Estimates for ideal, clean interfaces

Calculations on a cubic HfO2(110)/CaIn2P2(0001) junction with surrogate r2SCAN+rVV10 yield a work of interfacial separation of 0.93 J/m². With surrogate r2SCAN+rVV10, we obtain for a t-ZrO2(101)/MgO2H2(0001) junction a work of interfacial separation of 0.52 J/m². With surrogate r2SCAN+rVV10, we obtain for P-3m1 PtSe2(0001) on P63/mmc GaS(0001) (remark: this method failed a lab check: work of separation) a work of interfacial separation of 0.33 J/m². With surrogate r2SCAN+rVV10, we obtain for a hexagonal BN(0001)/Mg2NF(001) junction a work of interfacial separation of 0.41 J/m². With surrogate r2SCAN+rVV10, we obtain for Ta(110) on W-ended WC(0001) (tungsten carbide structure) (remark: this method has passed no lab check, and failed one on pairs that react) a work of separation (WoS) of 5.59 J/m². With surrogate r2SCAN+rVV10, we obtain for a Cr3C2(101)/Au(110) junction a work of interfacial separation of 3.05 J/m². Calculations on a Re(0001)/β-Co(111) junction with surrogate r2SCAN+rVV10 yield a work of interfacial separation of 4.7 J/m². Calculations on a CuScO2(10-10)/Tm2O2S(0001) junction with surrogate r2SCAN+rVV10 yield a work of interfacial separation of 1.2 J/m².